Calculated results with some random noise added

Within approximate r2SCAN, Ca interstitial migration in ordered zincblende Si$_{0.5}$Ge$_{0.5}$ (2+ charge state) is found to have a barrier to long-range migration in three dimensions of 1.21 eV.
F migration by the vacancy mechanism in BeO (space group P63mc) (wurtzite, on O's site, paired with a vacancy of O, charge +1) was studied in approximate r2SCAN (remark: At the highest saddle the closed shell isn't the lowest electronic state), where its E$_{mig}$ within the (0 0 1) plane equals 4.72 eV.